Properties predicted by machine learning for real and hypothetical materials

Within ML-r2SCAN+rVV10, the (11-1) surface of As2Cl4 [P-1] is found to have an ionization energy of 6.64 eV.

Within ML-r2SCAN with HSE06 band edges, Co on Sc's site in Y3ScO6 [Ia-3] (remark: further charges may be stable) is found to have a transition level above valence band (0/-1) of 2.31 eV.

the a-SiO₂/a-HfO₂ interface with Rb–Be oxide interlayer (cation ratio 75:25) was studied in ML-r²SCAN (remark: a learned potential made the glass; this method failed a lab check; the HfO2 is largely crystalline), where its threshold shift equals -1.804 V.

K₃Sc₄Ag₃RuBr₂₄ [Pbam, No. 55] was studied in ML-HSE06, where its estimated band gap equals 0.61 eV.

amorphous Ta47Si32Mg21 oxide was studied in ML-r²SCAN (remark: a learned potential made the glass), where its estimated gap with tail states equals 3.82 eV.

Within ML-r²SCAN, Ba₂Mg₂Sn₂GePdO₈ [Pmn2₁, No. 31] is found to have a hole mass of 1.29 m_e.

Y₂TiIr₂ [C2/c, No. 15] was studied in ML-r²SCAN, where its plasma frequency equals 2.40 eV.

A (010)-oriented surface of LaCr₂BiS₆ [Cc, No. 9] (from the bulk band edges) was studied in ML-r2SCAN+rVV10, where its ionization energy equals 5.56 eV.

The S–Ba antisite pair in BaS (barium monosulfide) [Pm-3m, No. 221] (charge: 0) was studied in ML-r²SCAN, where its energy to exchange two nearby atoms equals 5.38 eV.

Within ML-r2SCAN+rVV10, ZrGe₃₁C₃₂ [C2/m, No. 12] is found to have an estimated band gap of 1.47 eV.

F on O's site in Ca3Ti2O7 [Cmc21] was studied in ML-r2SCAN with HSE06 band edges (remark: further charges may be stable), where its transition level above valence band (+1/0) equals 4.01 eV.

Within ML-r2SCAN+U, LaMgO2(O2) [P-1] is found to have a shear modulus of 39.6 GPa.

Ti₅V₅Co₈B₁₂ [P3m1, No. 156] was studied in ML-r²SCAN, where its bulk modulus equals 252 GPa.

Within ML-r2SCAN+rVV10, a (11-20)-oriented surface of Mg₂CdP₂ [P3m1, No. 156] is found to have a surface energy of 0.89 J/m².

A (001)-oriented surface of Re₂O₇ (perrhenic anhydride) [P2₁2₁2₁, No. 19] was studied in ML-r²SCAN, where its ionization energy equals 9.10 eV.

non-crystalline Al₀.₃₆Ba₀.₃₃Zn₀.₂₂Si₀.₀₉O₁.₂₇ was studied in ML-r2SCAN+rVV10 (remark: a learned potential made the glass), where its Young's modulus equals 64 GPa.

YWGe [Pnma, No. 62] was studied in ML-r²SCAN, where its mean linear thermal expansion at 300 K equals 7.7 ppm/K.

Within ML-r2SCAN with HSE06 band edges, interstitial S (Sᵢ) in CdInPS [P3m1, No. 156] (growth conditions giving the lowest defect formation energy) (remark: further charges may be stable) is found to have a formation energy with Fermi level in mid gap of 1.82 eV.

ScNi₂ on ZnO(10-10) was studied in ML-r2SCAN with HSE06 band edges (remark: this method failed a lab check), where its electron barrier equals -0.27 eV.

Within ML-r2SCAN+U, Gd₃U₂AlPd₂O₁₆ [C2/m, No. 12] is found to have an electron effective mass of 6.8 electron masses.

Within ML-r²SCAN, Li₈Al₃GaBi₄O₁₆ [P-1, No. 2] is found to have an electronic permittivity of 3.88.

Within ML-r²SCAN, the (111) surface of Ca3O(CO4) [Pnma] is found to have a surface energy of 0.90 J/m².

Within ML-r²SCAN, CuFe3ZnGa [P21/m] is found to have a plasma frequency of 5.14 eV.

GeSiAs2 [Cm] was studied in ML-r²SCAN, where its estimated band gap equals 1.13 eV.

CaFe3Zr4O12 [Pm] was studied in ML-r2SCAN+U, where its shear modulus equals 73 GPa.

Within ML-r²SCAN, MgGa₂GeP₄ [I-42m, No. 121] is found to have an electron effective mass of 0.40 electron masses.

the ZrTiSe₄ homobilayer was studied in ML-r2SCAN+rVV10 (remark: this method failed a lab check), where its work of separation equals 0.310 J/m².

ZnAl₃HfN₅ [P2₁, No. 4] was studied in ML-r²SCAN, where its bulk modulus equals 185 GPa.

ordered InTe₀.₅S₂.₅ [P-1, No. 2] was studied in ML-HSE06, where its estimated band gap equals 1.84 eV.

non-crystalline SiLaOxNy (Si:La = 95:5, O:N = 52:48) was studied in ML-r²SCAN (remark: a learned potential made the glass), where its static dielectric constant equals 7.14.

MgPdAgGa [F-43m, No. 216] was studied in ML-r²SCAN, where its phonon-limited resistivity at 300 K equals 7.9 μΩ cm.

Within ML-r2SCAN+rVV10, amorphous La37Si33Bi16B14 oxide (remark: a learned potential made the glass) is found to have a formation energy of -3.00 eV/atom.